Throughout this document, values are a machine-learned model's estimates of what the named functional would produce, not calculations or measurements. Some random noise has been added.

Entry for Na(110) in contact with litharge-structured SnO(001) across an interface containing N at an areal density of 2.6 nm^-2 (remark: not checked against measurements): estimated r²SCAN relaxed work of separation (cost per unit area of detaching the film, with the impurity on the more favourable face) = 0.5 J/m².
[estimated r2SCAN+rVV10] The impurity-modified work of separation for the Sb(0001)/FeSi-structured CoSi(001) interface with 12.5 Mg atoms per square nanometre (remark: this method has passed no lab check, and failed one on pairs that react) is 1.45 J/m².
The estimated r²SCAN data give the relaxed adhesion energy (work per area to split the interface, minimized over which surface keeps the impurity) for an interface holding F at 4.9 atoms per nm² between Pt(111) and SiO2(101) (α-cristobalite type) (remark: not checked against measurements) as 0.5 J/m².
Method: estimated r2SCAN+rVV10; property: work of separation; structure: a film of W(110) on S-terminated 211 MAX-structured Ti2SC(0001) with 13.6 Ti atoms per square nanometre at the interface (remark: this method has passed no lab check, and failed one on pairs that react); value: 4.08 J/m².
